Estimated by a model fitted to DFT

We ran ML-estimated r2SCAN+rVV10 on Fm-3m CaSe(100) on Ia-3 Mg3P2(100) and found that its work of separation is 0.6 J/m².
When Y(0001) on ZrSi(210) (FeB structure) is calculated with ML-estimated r2SCAN+rVV10 (remark: this method has passed no lab check, and failed one on pairs that react), the work of separation is 2.5 J/m².
When Ir(111) covered by FeAl3Si2(110) is calculated with ML-estimated r2SCAN+rVV10, the work of separation is 4.54 J/m².
We ran ML-estimated r2SCAN+rVV10 on SrZn2P2(0001) covered by Ni3Sn4(001) (remark: this method failed a lab check: work of separation) and found that its work of separation is 1.07 J/m².
We ran ML-estimated r2SCAN+rVV10 on C2/m CuAl(10-1) on Pbam Ru5Si3(100) and found that its work of separation is 4.54 J/m².
When Ca(110) covered by LaRu2(110) is calculated with ML-estimated r2SCAN+rVV10, the work of separation is 2.33 J/m².
We ran ML-estimated r2SCAN+rVV10 on Ir2P(111) covered by Co2FeSi(111) and found that its work of separation is 5.48 J/m².
We ran ML-estimated r2SCAN+rVV10 on AlSb(110) covered by Na2Te(110) and found that its work of separation is 0.4 J/m².
We ran ML-estimated r2SCAN+rVV10 on Ba5Ta4O15(0001) covered by Sm(0001) (remark: this method failed a lab check: work of separation) and found that its work of separation is 1.55 J/m².
We ran ML-estimated r2SCAN+rVV10 on NbIr(100) covered by ZrSi(001) and found that its work of separation is 4.15 J/m².
We ran ML-estimated r2SCAN+rVV10 on CaAl4O7(100) covered by Na(110) (remark: this method failed a lab check: work of separation) and found that its work of separation is 0.71 J/m².
When Rh2S3(001) covered by SrBiO3(010) is calculated with ML-estimated r2SCAN+rVV10, the work of separation is 1.56 J/m².